Estimates, from a fitted model

For each compound: ML-estimated volume per atom [Å³ per atom]; ML-estimated Debye characteristic temperature [K]; ML-estimated Hill shear modulus [GPa]; ML-estimated thermal conductivity [W/(m K)]; ML-estimated bulk modulus [GPa]
LaCeEuI5, 39.4 125 10.7 0.58 20.7
YPbAsS, 25.5 225 30.2 1.69 55
Li3Fe2SbO6, 9.65 529 60 2.61 120
K4Hf3S14, 24.3 234 16.0 1.78 29.2
ErNiRh, 16.12 270 55 18.3 144
SrFeClO2, 16.73 312 28.6 2.97 65
K2GdTePO8, 14.68 386 37.7 1.42 76
MnGaFe3Se7, 21.3 243 23.3 2.17 52
ErZnPb, 23.4 225 38.8 12.7 67
H9SbIn2C2N2O3, 11.53 248 10.8 1.65 21.7
Sm2B3C2, 12.61 442 64 20.6 136
Co2CuH4O2F8, 10.16 348 20.3 2.16 31.3
La2MgPtO6, 12.47 406 70 3.55 157
LuBa2Ga3H4O10, 12.28 356 36.4 1.62 74
Li2AsAg, 16.04 300 31.7 2.29 54
Ba1.9Sr0.1NbInLa0.036O6.05 (No. 225), 14.32 449 82 3.10 147
Rb2Al4Ti7, 22.4 302 29.4 8.1 51
LiVTeO5, 12.95 356 25.8 1.63 44.9
Dy2Ga5.97B0.03Si4Au, 19.33 317 43.8 20.3 89
As3Fe2NaO10 (No. 2), 12.62 406 35.5 2.62 72
RbHoP2S8, 25.6 212 11.2 1.00 20.4
Ba3YSe2ClO8, 18.41 274 26.1 1.29 54
ZrMnSi, 15.76 478 95 6.9 143
Ti2Cu2As2S11, 20.4 276 18.5 1.86 34.4
CsFeAlP2HO9, 13.29 421 35.0 2.59 58
TaPd, 16.09 293 83 37.5 210
LaV2AgO7 (I41/acd), 14.20 316 28.2 1.51 79
PrC0.1B3.9 (P4/mbm), 10.77 726 138 29.9 176
Rb3Li3Ir2S7, 23.4 203 13.8 1.37 25.2
Nb2CuBH9O, 8.20 390 25.8 2.51 53
Sr3Ga2Ge3O12 (Ia-3d), 12.41 515 72 4.45 136
CsAuMo2O8, 17.02 203 15.2 1.70 31.5